Estimates for ideal, clean interfaces

When Fm-3m Al(110) on P63/mmc Co(10-11) is calculated with surrogate r2SCAN+rVV10, the work of interfacial separation is 3.64 J/m². We ran surrogate r2SCAN+rVV10 on fcc Pd(100)/cubic GaP(100) (remark: this method failed a lab check: work of separation) and found that its work of interfacial separation is 3.69 J/m². We ran surrogate r2SCAN+rVV10 on hexagonal Ta4AlC3(0001)/L12 VRh3(100) and found that its work of interfacial separation is 5.81 J/m². We ran surrogate r2SCAN+rVV10 on monoclinic Bi2In4S9(100)/cubic CuCl(110) and found that its work of interfacial separation is 0.38 J/m². When P63/mcm Nb5N6(10-10) on P42/nmc HfO2(001) is calculated with surrogate r2SCAN+rVV10 (remark: this method failed a lab check: work of separation), the work of interfacial separation is 2.66 J/m². When orthorhombic YAlO3(110)/orthorhombic SrCaGe(100) is calculated with surrogate r2SCAN+rVV10, the work of interfacial separation is 1.54 J/m². When C15 NdMg2(110)/cubic TiN(100) is calculated with surrogate r2SCAN+rVV10, the work of interfacial separation is 1.61 J/m². We ran surrogate r2SCAN+rVV10 on monoclinic MoO2(010)/orthorhombic LaRh(010) and found that its work of interfacial separation is 1.91 J/m². We ran surrogate r2SCAN+rVV10 on cubic HfW2(111)/trigonal Ge2As2Te5(0001) (remark: this method failed a lab check: work of separation) and found that its work of interfacial separation is 2.67 J/m². We ran surrogate r2SCAN+rVV10 on fcc Cu(100)/cubic Cs2TeBr6(111) (remark: this method failed a lab check: work of separation) and found that its work of interfacial separation is 0.76 J/m². When Fm-3m TiC(100) on Fm-3m Pd(100) is calculated with surrogate r2SCAN+rVV10, the work of interfacial separation is 3.11 J/m². When CsCl-type PrCd(111)/fcc Rh(111) is calculated with surrogate r2SCAN+rVV10, the work of interfacial separation is 3.77 J/m². We ran surrogate r2SCAN+rVV10 on tetragonal HfSiS(001)/Chevrel-phase Mo3Te4(01-12) and found that its work of interfacial separation is 0.28 J/m². We ran surrogate r2SCAN+rVV10 on cubic ZrN(100)/hexagonal Be(0001) and found that its work of interfacial separation is 2.13 J/m². We ran surrogate r2SCAN+rVV10 on the Pt(001)/BaSO4(100) interface (remark: this method failed a lab check: a work of adhesion's change between two substrates) and found that its work of separation (WoS) is 0.53 J/m². When trigonal Ni2In3(0001)/cubic ZnS(111)A is calculated with surrogate r2SCAN+rVV10 (remark: this method failed a lab check: work of separation), the work of interfacial separation is 1.29 J/m². We ran surrogate r2SCAN+rVV10 on C40 TaGe2(10-11)/hexagonal TaSi2(0001) and found that its work of interfacial separation is 3.1 J/m². When Pnma ZrPtGe(001) on F-43m ZnS(111)A is calculated with surrogate r2SCAN+rVV10 (remark: this method failed a lab check: work of separation), the work of interfacial separation is 1.75 J/m². When hexagonal Pt2Ge(10-11)/SiO2(001) [I-42d] is calculated with surrogate r2SCAN+rVV10 (remark: this method failed a lab check: work of separation), the work of interfacial separation is 1.53 J/m². When Fm-3m Co(111) on C2/m Ga2O3(100) is calculated with surrogate r2SCAN+rVV10 (remark: this method failed a lab check: work of separation), the work of interfacial separation is 1.02 J/m². We ran surrogate r2SCAN+rVV10 on Cmcm CrB(111) on R-3m PtCoO2(01-12) and found that its work of interfacial separation is 2.92 J/m². We ran surrogate r2SCAN+rVV10 on tetragonal SrGa4(112)/AlB2-type YSi2(10-10) and found that its work of interfacial separation is 1.47 J/m². We ran surrogate r2SCAN+rVV10 on the Os(0001)/Nb2C(0001) interface (remark: this method has passed no lab check, and failed one on pairs that react) and found that its work of separation (WoS) is 6.02 J/m². When the RuAl(110)/Mo2N(101) interface is calculated with surrogate r2SCAN+rVV10 (remark: this method has passed no lab check, and failed one on pairs that react), the work of separation (WoS) is 3.98 J/m². When Fm-3m Pt(110) on P6/mmm TaB2(10-11) is calculated with surrogate r2SCAN+rVV10, the work of interfacial separation is 4.2 J/m². We ran surrogate r2SCAN+rVV10 on tetragonal NbAs(001)/rock-salt InTe(100) and found that its work of interfacial separation is 2.61 J/m². We ran surrogate r2SCAN+rVV10 on monoclinic Ni3Sn4(100)/orthorhombic BaTiO3(100) (remark: this method failed a lab check: work of separation) and found that its work of interfacial separation is 1.47 J/m². When fcc Au(111)/B27-TiB(101) is calculated with surrogate r2SCAN+rVV10, the work of interfacial separation is 4.16 J/m². We ran surrogate r2SCAN+rVV10 on the CuZn(110)/YB2(10−11) interface (remark: this method has passed no lab check, and failed one on pairs that react) and found that its work of separation (WoS) is 2.59 J/m². When the Ni(001)/W-terminated WC(0001) interface is calculated with surrogate r2SCAN+rVV10 (remark: this method has passed no lab check, and failed one on pairs that react), the work of separation (WoS) is 5.71 J/m². When tetragonal Ni3P(110)/AuCu3-type TmIn3(100) is calculated with surrogate r2SCAN+rVV10, the work of interfacial separation is 2.46 J/m². We ran surrogate r2SCAN+rVV10 on Pm-3m HoHg(111) on Fm-3m K2S(111) (remark: this method failed a lab check: work of separation) and found that its work of interfacial separation is 1.01 J/m².